largely disordered Hf₃Ca gate electrode on amorphous HfSiO₄ by ML-r²SCAN (remark: a learned potential made the glass) -> unrelaxed work of separation 3.5 J/m²
Ni₃Ag gate electrode on amorphous HfO₂ by ML-r²SCAN (remark: a learned potential made the glass) -> unrelaxed work of separation 1.1 J/m²
Sc3Os on amorphous Al2O3 with 7 O/nm² between them by ML-r²SCAN (remark: a learned potential made the glass) -> unrelaxed work of separation 2.9 J/m²
La₃Ba gate electrode on amorphous Al₂O₃ by ML-r²SCAN (remark: a learned potential made the glass) -> unrelaxed work of separation 2.7 J/m²
ReSb gate electrode on amorphous Al₂O₃ by ML-r²SCAN (remark: a learned potential made the glass) -> unrelaxed work of separation 0.2 J/m²
ScV gate electrode on amorphous SiO₂ by ML-r²SCAN (remark: a learned potential made the glass) -> unrelaxed work of separation 3.3 J/m²
Ta₃Fe gate electrode on amorphous HfO₂ by ML-r²SCAN (remark: a learned potential made the glass) -> unrelaxed work of separation 3.4 J/m²
largely disordered LuZr on amorphous HfO2 by ML-r²SCAN (remark: a learned potential made the glass) -> unrelaxed work of separation 4.4 J/m²
largely disordered Al₃Cu gate electrode on amorphous ZrO₂, with 4.5 O/nm² at the interface by ML-r²SCAN (remark: a learned potential made the glass) -> unrelaxed work of separation 3.3 J/m²
crystalline ReTi gate electrode on amorphous HfO₂ by ML-r²SCAN (remark: a learned potential made the glass) -> unrelaxed work of separation 3.9 J/m²
SnTa gate electrode on amorphous Al₂O₃ by ML-r²SCAN (remark: a learned potential made the glass) -> unrelaxed work of separation 0.4 J/m²
crystalline MoScN₂ gate electrode on amorphous ZrO₂ by ML-r²SCAN (remark: a learned potential made the glass) -> unrelaxed work of separation 2.2 J/m²
CoPd gate electrode on amorphous ZrO₂ by ML-r²SCAN (remark: a learned potential made the glass) -> unrelaxed work of separation 1.3 J/m²
crystalline AlTaC₂ gate electrode on amorphous HfO₂ by ML-r²SCAN (remark: a learned potential made the glass) -> unrelaxed work of separation 2.1 J/m²
Nb₃Co gate electrode on amorphous HfSiO₄, with 7 O/nm² at the interface by ML-r²SCAN (remark: a learned potential made the glass) -> unrelaxed work of separation 1.7 J/m²
BaNi gate electrode on amorphous ZrO₂ by ML-r²SCAN (remark: a learned potential made the glass) -> unrelaxed work of separation 2.4 J/m²
Sr3Ir on amorphous HfSiO4 by ML-r²SCAN (remark: a learned potential made the glass) -> unrelaxed work of separation 2.3 J/m²
Ti₃Zr gate electrode on amorphous ZrO₂, with 2 O/nm² at the interface by ML-r²SCAN (remark: a learned potential made the glass) -> unrelaxed work of separation 4.5 J/m²
Bi₃Ir gate electrode on amorphous HfO₂ by ML-r²SCAN (remark: a learned potential made the glass) -> unrelaxed work of separation 0.2 J/m²
Tl₃Hf gate electrode on amorphous SiO₂ by ML-r²SCAN (remark: a learned potential made the glass) -> unrelaxed work of separation 0.2 J/m²
CoZr on amorphous SiO2 by ML-r²SCAN (remark: a learned potential made the glass) -> unrelaxed work of separation 2.2 J/m²
LaSn gate electrode on amorphous SiO₂ by ML-r²SCAN (remark: a learned potential made the glass) -> unrelaxed work of separation 1.7 J/m²
AuAg gate electrode on amorphous ZrO₂ by ML-r²SCAN (remark: a learned potential made the glass) -> unrelaxed work of separation 0.6 J/m²
crystalline Mn3NbC4 on amorphous ZrO2 by ML-r²SCAN (remark: a learned potential made the glass) -> unrelaxed work of separation 1.4 J/m²
crystalline CuTaN2 on amorphous ZrO2 with 7 O/nm² between them by ML-r²SCAN (remark: a learned potential made the glass) -> unrelaxed work of separation 3.7 J/m²
Mg₃Zr gate electrode on amorphous HfSiO₄ by ML-r²SCAN (remark: a learned potential made the glass) -> unrelaxed work of separation 1.4 J/m²
Co₃Os gate electrode on amorphous Al₂O₃ by ML-r²SCAN (remark: a learned potential made the glass) -> unrelaxed work of separation 1.7 J/m²
crystalline W₃CaN₄ gate electrode on amorphous Al₂O₃ by ML-r²SCAN (remark: a learned potential made the glass) -> unrelaxed work of separation 1.6 J/m²
crystalline OsPt gate electrode on amorphous Al₂O₃ by ML-r²SCAN (remark: a learned potential made the glass) -> unrelaxed work of separation 1.4 J/m²
In₃Zr gate electrode on amorphous ZrO₂ by ML-r²SCAN (remark: a learned potential made the glass) -> unrelaxed work of separation 1.0 J/m²
TiSb gate electrode on amorphous SiO₂ by ML-r²SCAN (remark: a learned potential made the glass) -> unrelaxed work of separation 0.3 J/m²
Ca₃Pt gate electrode on amorphous HfO₂, with 7 O/nm² at the interface by ML-r²SCAN (remark: a learned potential made the glass) -> unrelaxed work of separation 3.0 J/m²